WB2 [R-3m], B migration by the vacancy mechanism, path: the easiest / ML-r²SCAN on a learned potential's paths / migration barrier: 1.19 eV
YSiHBrF₃ [Cmcm], Si(F) defect / ML-r²SCAN with HSE06 band edges (remark: further charges may be stable) / transition level above valence band (0/-1): 1.68 eV
MgSiO₃ [P6₃/m] / ML-hybrid DFT (HSE06) / electronic permittivity: 2.53
Ge/Ge₀.₄₃₇₅Sn₀.₅₆₂₅ heterojunction, pseudomorphic on Ge(001) / ML-HSE06 + spin-orbit coupling (remark: this method failed a lab check) / hole barrier from the first layer into the second: -0.42 eV
arsenic in rhodium at 500 K / ML-DFT (r2SCAN) / free energy of segregation to grain boundaries: -0.89 eV
Ti₇H₉Sb₉ [C2] / ML-r²SCAN, from the Fermi surface / mean plasma frequency: 2.08 eV
As13Zn3 [P21] / ML-DFT (r2SCAN) / formation energy: -0.10 eV/atom
non-crystalline Ga₀.₁₂As₀.₂₈Te₀.₁₅S₀.₄₅ / an ML model of a learned potential / density: 3.83 g/cm³
non-crystalline SiYOxNy (Si:Y = 71:29, O:N = 39:61) / ML-r²SCAN+rVV10 (remark: a learned potential made the glass) / Young's modulus: 150 GPa
In0.1875Ga0.8125Sb/Al0.4375Ga0.5625Sb on InAs(001) / ML-HSE06 + spin-orbit coupling (remark: this method failed a lab check) / electron barrier from the first layer into the second: 0.44 eV
film of NaCl-type KI (110) on hexagonal MoS₂ (0001) / ML-r²SCAN+rVV10 with HSE06 band edges / valence offset (film less substrate): -0.41 eV
Mg6Hf9N16 [P2] / ML-hybrid DFT (HSE06) / predicted band gap: 1.73 eV
AgV2S4 [P3m1] / ML-r²SCAN+D4 / bulk modulus: 59 GPa
LiAgGa₂S₄ [I4̄] / ML-DFT (r2SCAN) / electron effective mass: 0.273 m_e
non-crystalline Te₀.₅₆B₀.₄₁W₀.₀₃O₁.₈₂₅ / ML-DFT (r2SCAN) (remark: a learned potential made the glass) / static dielectric constant: 14.7
AlP [F4̄3m], O(P) defect / ML-hybrid DFT (HSE06) (remark: further charges may be stable) / transition level above valence band (+1/0): 1.45 eV
amorphous In68Fe32 oxynitride with 51% N / ML-r²SCAN with HSE06's shift (remark: a learned potential made the glass; this method failed a lab check) / predicted Tauc gap: 1.91 eV
SrSc₉ZrO₁₅(BO₃) [P6₃/m] / ML-DFT (r2SCAN) / mean lattice thermal conductivity with one isotope of each element at 300 K by the Boltzmann equation in r2SCAN: 2.85 W/(m K)
amorphous Ge17Se69Te14 / ML-r²SCAN+rVV10 (remark: a learned potential made the glass) / Young's modulus: 14.0 GPa
crystalline TaZrC₂ deposited on amorphous Al₂O₃, with 2 O/nm² at the interface / ML-DFT (r2SCAN) (remark: a learned potential made the glass) / unrelaxed work of separation: 3.09 J/m²
P63/mmc PtSb(10-10) on C2/m Y2Si2O7(110) / ML-r²SCAN+rVV10 with HSE06 band edges (remark: this method failed a lab check) / electron barrier: 3.13 eV
Ca₃UO₆ [P2₁/c], neutral V(Ca) defect, Ca-rich / ML-DFT (r2SCAN) / formation energy: 8.99 eV
ScO₅ [P1̄] / ML-DFT (r2SCAN) / formation energy: -1.36 eV/atom
LaAg₄Ga [F4̄3m] / ML-DFT (r2SCAN) / predicted band gap: 0.00 eV